{"formula": "Sr2GeO3", "sg": "P-3", "case": "(11-20) surface plane", "xc": "ML-DFT-r2SCAN", "ionization potential (IP) [eV]": 3.65}
{"formula": "Sb36Se47Te17 glass", "xc": "ML-r2SCAN+rVV10", "remark": "a learned potential made the glass", "Young's modulus (Y) [GPa]": 19.9}
{"formula": "RbZrAgTe3S", "sg": "R3", "case": "(01-12) surface", "xc": "ML-r2SCAN+rVV10", "surface energy γ [J/m²]": 0.32}
{"formula": "FeCo3Ni2Ge3", "sg": "P-62m", "xc": "ML-DFT-r2SCAN", "ΔE_f [eV/atom]": -0.06}
{"formula": "Y8CuAl2", "sg": "C2/m", "case": "(111) surface", "xc": "ML-DFT-r2SCAN", "work function Φ [eV]": 2.98}
{"formula": "Ti6V3BMoRh24", "sg": "C2/m", "xc": "ML-DFT-r2SCAN", "resistivity ρ at 300 K [micro-ohm cm]": 23.5}
{"formula": "Si0.67Mg0.26Ti0.07OxNy glass (N/(N+O) = 0.31)", "xc": "ML-DFT-r2SCAN", "remark": "a learned potential made the glass", "per-atom formation energy [eV/atom]": -2.30}
{"formula": "GeSeS3", "sg": "C2/c", "case": "(11-2) surface", "xc": "ML-r2SCAN+rVV10", "ionization potential (IP) [eV]": 5.88}